Surrogate-model predictions

ML-predicted DFT (r2SCAN) predicts that P migration by the interstitial mechanism in HfO2 (space group P21/c) (monoclinic, charge +1) has a migration barrier of 2.33 eV.
estimated hybrid DFT (HSE06) gives Cu migration by the interstitial mechanism in Si (space group Fd-3m) (diamond-cubic, charge -1) a migration barrier of 0.57 eV.
ML-DFT (r2SCAN) predicts that diffusion of the W_Zn-v_Zn complex in zinc sulphide (space group F-43m, no. 216) (zinc-blende, q = 0) has a migration barrier of 1.91 eV.
ML-estimated DFT (r2SCAN) predicts that S interstitial migration in disilicon dinitride oxide (space group Cmc2_1, no. 36) (orthorhombic, q = +2) has a migration barrier of 0.95 eV.
ML-hybrid DFT (HSE06) predicts that diffusion of the Nb_C-v_C complex in silicon carbide (space group P6_3mc, no. 186) (4H, q = 0) has a migration barrier of 4.5 eV.
ML-DFT (r2SCAN) gives diffusion of the As_Al-v_Al complex in aluminum oxide (space group C2/m, no. 12) (θ-phase, q = -1) a migration barrier of 3.35 eV.
estimated DFT (r2SCAN) gives H migration by the interstitial mechanism in ZnTe (space group F-43m) (zinc-blende, charge -1) a migration barrier of 0.81 eV.
ML-predicted DFT (r2SCAN) gives Sb interstitial migration in hafnium silicate (space group I4_1/amd, no. 141) (zircon-type, q = +5) a migration barrier of 1.93 eV.
estimated DFT (r2SCAN) predicts that Al interstitial migration in zirconium dioxide (space group P2_1/c, no. 14) (monoclinic, q = +3) has a migration barrier of 2.26 eV.
ML-DFT (r2SCAN) gives Pt interstitial migration in tin dioxide (space group P4_2/mnm, no. 136) (rutile, q = +1) a migration barrier of 0.62 eV.
ML-predicted DFT (r2SCAN) predicts that Ge interstitial migration in scandia (space group Ia-3, no. 206) (bixbyite, q = +2) has a migration barrier of 1.64 eV.
ML-estimated DFT (r2SCAN) predicts that Ni migration by the interstitial mechanism in ZnO (space group P63mc) (wurtzite, charge 0) has a migration barrier of 0.7 eV.
estimated DFT (r2SCAN) predicts that P migration by the interstitial mechanism in AlN (space group P63mc) (wurtzite, charge +1) has a migration barrier of 1.22 eV.